Approximate values from a learned model:

Compound	Functional	Remark	Result
β-(Al0.375Ga0.625)2O3/β-AlGaO3 interface on a (010) β-Al0.5Ga1.5O3 substrate	an ML model of a dielectric-dependent hybrid with spin–orbit coupling	this method failed a lab check	electron barrier from β-Al0.75Ga1.25O3 into β-AlGaO3 0.32 eV
BaZrO3/KTa0.5Nb0.5O3 interface on a (001) SrZr0.5Hf0.5O3 substrate	an ML model of a dielectric-dependent hybrid with spin–orbit coupling	this method failed a lab check	electron barrier from BaZrO3 into KTa0.5Nb0.5O3 -1.75 eV